Compound  Functional  Remark  Young's modulus [GPa]
a-Sr0.61Al0.39O1.195  ML-r2SCAN+rVV10  a learned potential made the glass  69
a-Al0.51Hf0.39Ba0.1O1.645  ML-r2SCAN+rVV10  a learned potential made the glass  125
a-C0.68H0.32 (density 1.827 g/cm³)  ML-r2SCAN+rVV10  a learned potential made the glass  129
amorphous Ba89Ti11 oxide  ML-r2SCAN+rVV10  a learned potential made the glass  38.9
B17Fe78P5 metallic glass  ML-r²SCAN  a learned potential made the glass; the modulus is about 15% above a fully relaxed glass's  168
a-Zn0.53Ge0.32Pb0.15O1.32  ML-r2SCAN+rVV10  a learned potential made the glass  64
a-B37H14Nb49 (density 1.916 g/cm³)  ML-r2SCAN+rVV10  a learned potential made the glass  193
a-Hf0.49Ge0.22Al0.21Ti0.08O1.895  ML-r2SCAN+rVV10  a learned potential made the glass  126
a-In0.59Zn0.41O1.295  ML-r2SCAN+rVV10  a learned potential made the glass  103
amorphous Y64Al36 oxide  ML-r2SCAN+rVV10  a learned potential made the glass  117
a-Co11Mo80N9  ML-r²SCAN  a learned potential made the glass; the modulus is about 15% above a fully relaxed glass's  180
a-Zr0.43La0.24Al0.21Hf0.12O1.775  ML-r2SCAN+rVV10  a learned potential made the glass  121
amorphous Ni55Si45  ML-r²SCAN  a learned potential made the glass; the modulus is about 15% above a fully relaxed glass's  152
a-Si0.89C0.11 (density 2.312 g/cm³)  ML-r2SCAN+rVV10  a learned potential made the glass  125
a-Ti0.5Ge0.4Al0.1O1.95  ML-r2SCAN+rVV10  a learned potential made the glass  88
amorphous Fe61B24Mg15 oxide  ML-r2SCAN+rVV10  a learned potential made the glass  89
amorphous C88H12 at 2.218 g/cm³  ML-r2SCAN+rVV10  a learned potential made the glass  261
amorphous Ge38As11Se38S13  ML-r2SCAN+rVV10  a learned potential made the glass  26.0
a-Y0.57Hf0.28Zr0.15O1.715  ML-r2SCAN+rVV10  a learned potential made the glass  126
a-Hf32Se68  ML-r2SCAN+rVV10  a learned potential made the glass  46.6
a-La0.48Zr0.24Hf0.23Si0.05O1.76  ML-r2SCAN+rVV10  a learned potential made the glass  102
a-Hf0.73Zr0.18Al0.09OxNy (N/(N+O) = 0.1)  ML-r2SCAN+rVV10  a learned potential made the glass  154
amorphous W75Ti25  ML-r²SCAN  a learned potential made the glass; the modulus is about 15% above a fully relaxed glass's  183
a-Si0.84Ba0.06Al0.05B0.05OxNy (N/(N+O) = 0.4)  ML-r2SCAN+rVV10  a learned potential made the glass  116